- FeSe2O7 (P21): ML-r²SCAN+U estimated least direct gap slope with log volume -0.03 eV
- Sn₂HfO₆ (P3̄1m): ML-DFT-r2SCAN estimated least direct gap slope with log volume -9.03 eV
- RbHgBr2Cl (Pma2): ML-r²SCAN+rVV10 estimated least direct gap slope with log volume 2.26 eV
- CaNi₂O₄ (Pbcm): ML-r²SCAN+U estimated least direct gap slope with log volume -0.21 eV